monoclinic LiSbO2 (C2/c), 300 K; ML-r2SCAN+rVV10; heat capacity weighted anharmonic linewidth percent of frequency: 5.3
monoclinic CdGeAsP (Cc), 300 K; ML-r2SCAN meta-GGA; heat capacity weighted anharmonic linewidth percent of frequency: 1.0
trigonal Ag2SrCaP2 (P-3m1), 300 K; ML-r2SCAN+rVV10; heat capacity weighted anharmonic linewidth percent of frequency: 2.5
MgVS2 (R-3m), at 300 K; ML-r2SCAN+U; heat capacity weighted anharmonic linewidth percent of frequency: 1.0
monoclinic Ti4Lu2O11 (C2/c), 300 K; ML-r2SCAN meta-GGA; heat capacity weighted anharmonic linewidth percent of frequency: 3.1
GaLiSi2O6 clinopyroxene (C2/c), 300 K; ML-r2SCAN meta-GGA; heat capacity weighted anharmonic linewidth percent of frequency: 3.0
monoclinic Zn2Mg7Ca3As2O9 (C2/c), 300 K; ML-r2SCAN meta-GGA; heat capacity weighted anharmonic linewidth percent of frequency: 2.9
CoMnWO6 (P-31c), at 300 K; ML-r2SCAN+U; heat capacity weighted anharmonic linewidth percent of frequency: 1.6
tetragonal Ga2Sc4O9 (P-4), 300 K; ML-r2SCAN meta-GGA; heat capacity weighted anharmonic linewidth percent of frequency: 2.3
triclinic Ni2Y2Li6C3O14 (P-1), 300 K; ML-r2SCAN meta-GGA; heat capacity weighted anharmonic linewidth percent of frequency: 4.0
monoclinic CrMn5Mg2O12 (C2), 300 K; ML-r2SCAN meta-GGA; heat capacity weighted anharmonic linewidth percent of frequency: 1.0
orthorhombic Ce2SrO4 (Pnma), 300 K; ML-r2SCAN+U; heat capacity weighted anharmonic linewidth percent of frequency: 4.6
Ca3SeTe2 (P-3m1), at 300 K; ML-r2SCAN meta-GGA; heat capacity weighted anharmonic linewidth percent of frequency: 1.2
trigonal BeHgTe2 (P3m1), 300 K; ML-r2SCAN+rVV10; heat capacity weighted anharmonic linewidth percent of frequency: 3.2
Cs2ZnGeTe3S (P1), at 300 K; ML-r2SCAN meta-GGA; heat capacity weighted anharmonic linewidth percent of frequency: 4.1
orthorhombic NpCsO3 (Cmc21), 300 K; ML-r2SCAN meta-GGA; heat capacity weighted anharmonic linewidth percent of frequency: 3.2
monoclinic PdMnY2O6 (P21/c), 300 K; ML-r2SCAN+U; heat capacity weighted anharmonic linewidth percent of frequency: 2.2
monoclinic V8Sr8S21O7 (C2), 300 K; ML-r2SCAN meta-GGA; heat capacity weighted anharmonic linewidth percent of frequency: 4.2
CuMgCl4 (P21/c), at 300 K; ML-r2SCAN+U; heat capacity weighted anharmonic linewidth percent of frequency: 3.9
Cs2Al3Tl5F16 (P2221), at 300 K; ML-r2SCAN meta-GGA; heat capacity weighted anharmonic linewidth percent of frequency: 7.9
monoclinic PrSO4Cl (P21/c), 300 K; ML-r2SCAN meta-GGA; heat capacity weighted anharmonic linewidth percent of frequency: 4.8
triclinic ZnTeO4 (P-1), 300 K; ML-r2SCAN meta-GGA; heat capacity weighted anharmonic linewidth percent of frequency: 2.5
triclinic RuSn2TaZr2SrO12 (P-1), 300 K; ML-r2SCAN meta-GGA; heat capacity weighted anharmonic linewidth percent of frequency: 3.2
monoclinic Cr2S5 (Cc), 300 K; ML-r2SCAN+rVV10; heat capacity weighted anharmonic linewidth percent of frequency: 0.8
monoclinic Bi2Ga2AlLaS9 (Pc), 300 K; ML-r2SCAN+rVV10; heat capacity weighted anharmonic linewidth percent of frequency: 3.6
orthorhombic cadmium iodide (Ibam), 300 K; ML-r2SCAN+rVV10; heat capacity weighted anharmonic linewidth percent of frequency: 5.9
TePt2O6 (P-31m), at 300 K; ML-r2SCAN meta-GGA; heat capacity weighted anharmonic linewidth percent of frequency: 0.8
TiPtO4 (P-1), at 300 K; ML-r2SCAN meta-GGA; heat capacity weighted anharmonic linewidth percent of frequency: 1.5
InGeNbO6 (P42nm), at 300 K; ML-r2SCAN meta-GGA; heat capacity weighted anharmonic linewidth percent of frequency: 1.9
monoclinic Gd4B4O11F2 (C2/c), 300 K; ML-r2SCAN meta-GGA; heat capacity weighted anharmonic linewidth percent of frequency: 3.0
orthorhombic HgNa2S2 (Pbca), 300 K; ML-r2SCAN meta-GGA; heat capacity weighted anharmonic linewidth percent of frequency: 5.0
cubic cobalt rhodite (Fd-3m), 300 K; ML-r2SCAN+U; heat capacity weighted anharmonic linewidth percent of frequency: 0.4